Output of a DFT surrogate for real and hypothetical materials

crystal & symmetry & method & electron mass (along c) [m_e] \\
\hline
K$_{2}$OsSb$_{2}$ & Pnma & ML-r2SCAN+rVV10 & 1.30 \\
CaSi$_{2}$P$_{2}$ & P3$_{2}$21 & ML-r²SCAN & 0.57 \\
Rb2Zr7Sn3O18 & Cmcm & ML-r²SCAN & 3.4 \\
Lu$_{2}$VO$_{5}$ & C2/m & ML-r2SCAN+U & 4.6 \\
Li5US5 & C2/m & ML-r²SCAN & 4.8 \\
CdBeSn$_{2}$P$_{4}$ & I$\bar{4}$ & ML-r2SCAN+rVV10 & 0.271 \\
Zn2SnSiSb4 & P21 & ML-r²SCAN & 0.222 \\
Ba$_{3}$CdPtO$_{6}$ & R$\bar{3}$c & ML-r²SCAN & 0.65 \\
Sr$_{8}$Ge$_{7}$RhF$_{47}$ & R$\bar{3}$ & ML-r²SCAN & 13.2 \\
Ba2Ca2P2O & I4/mmm & ML-r²SCAN & 1.05 \\
CsSnAgF$_{6}$ & Imma & ML-r²SCAN & 0.63 \\
Be$_{2}$CON$_{2}$ & Pmc2$_{1}$ & ML-r2SCAN+rVV10 & 1.11 \\
Ga$_{6}$Se$_{7}$ & P3m1 & ML-r2SCAN+rVV10 & 0.79 \\
Rb2Ca2Au2Se3S3 & Cmcm & ML-r²SCAN & 1.04 \\
F$_{15}$HKNTa$_2$ & P2$_1$, no. 4 & ML-r²SCAN & 22.0 \\
Al$_{2}$GaSn$_{3}$P$_{3}$O$_{6}$ & Fddd & ML-r²SCAN & 0.49 \\
YCr3Si8N15 & Ibam & ML-r²SCAN & 5.2 \\
FrInBiH & P3m1 & ML-r2SCAN+rVV10 & 0.226 \\
TlAl(BO$_{3}$)$_{2}$ & R$\bar{3}$ & ML-r²SCAN & 1.02 \\
niobium triiodide & C2/m & ML-r2SCAN+rVV10 & 2.43 \\
TlS$_{8}$ & P1 & ML-r2SCAN+rVV10 & 1.18 \\
Ni$_{3}$WO$_{7}$ & C222$_{1}$ & ML-r2SCAN+U & 1.68 \\
La2PdInO6 & P21/c & ML-r²SCAN & 2.56 \\
Be5V2B2O13 & C2 & ML-r²SCAN & 5.9 \\